{"compound": "NiGe on AlGaN2(0001)", "method": "ML-DFT (r2SCAN)", "areal energy density of the interface [J m-2]": 1.7}
{"compound": "BaMgRhIn₃", "space_group": "No. 51", "system": "In_Mg–Mg_In double antisite, charge: 0", "method": "ML-DFT (r2SCAN)", "ΔE for site exchange of a nearby atom pair [eV]": 0.3}
{"compound": "InBiSe3", "space_group": "P21/m", "system": "Bi on Se's site, in the growth that favours it most", "method": "ML-r2SCAN+rVV10 with HSE06 band edges", "remark": "further charges may be stable", "formation energy with the Fermi level at midgap [eV]": 0.8}
{"compound": "Cr2Si4O10(O2)", "space_group": "P-1", "method": "ML-hybrid DFT (HSE06)", "electronic part of the relative permittivity (ε_el)": 3.4}
{"compound": "monolayer GeSe on HfN(100)", "method": "ML-r2SCAN+rVV10 with HSE06 band edges", "remark": "this method failed a lab check", "barrier height Φ_Bn [eV]": 0.4}
{"compound": "cubic CoCr₂O₄(111) contacted by hexagonal Ti(0001)", "method": "ML-r2SCAN+rVV10 with HSE06 band edges", "remark": "this method failed a lab check", "barrier height Φ_Bn [eV]": 1.4}
{"compound": "Zn18AlHf5Zr15N40", "space_group": "P1", "method": "ML-DFT (r2SCAN)", "ΔE_f [eV per atom]": -1.2}
{"compound": "Rb3MgO(RuO3)F", "space_group": "P-6", "method": "ML-DFT (r2SCAN)", "predicted E_gap [eV]": 0.8}
{"compound": "amorphous Hf73Y18Al9 oxide", "method": "ML-DFT (r2SCAN)", "remark": "a learned potential made the glass", "ε_s": 18}
{"compound": "a-SiO₂/(Sm,Po)O_x/a-HfO₂ (Sm:Po = 75:25 in the interlayer)", "method": "ML-DFT (r2SCAN)", "remark": "a learned potential made the glass; this method failed a lab check; the HfO2 is largely crystalline", "ΔV_T [V]": -0.73}
{"compound": "(130)-oriented ZrCrB₄ surface", "space_group": "No. 55", "method": "ML-r2SCAN+rVV10", "E_surf [J m-2]": 3.0}
{"compound": "TiVO4(OH)", "space_group": "P3", "method": "ML-hybrid DFT (HSE06)", "electronic part of the relative permittivity (ε_el)": 4.3}
{"compound": "(010)-oriented Ti₇Ni₄SiB₁₂ surface", "space_group": "No. 47", "method": "an ML model of the study of adsorption in HSE06 (starting from r2SCAN's structures)", "C adsorption energy (HSE06) [eV]": 1.7}
{"compound": "tetragonal NbAs(101)/cubic Ge(111)", "method": "ML-r2SCAN+rVV10", "remark": "this method failed a lab check", "work of separation per unit area [J m-2]": 2.1}
{"compound": "InSiTe₃", "space_group": "No. 12", "system": "I(Te) defect", "method": "ML-DD-RSH-CAM", "remark": "further charges may be stable", "(0/1+) defect level above the top of the valence band [eV]": 1.1}
{"compound": "hexagonal SrPd₅(10-10)/TiSi₂(111) (Fddd)", "method": "ML-r2SCAN+rVV10", "remark": "this method failed a lab check", "work of separation per unit area [J m-2]": 4.0}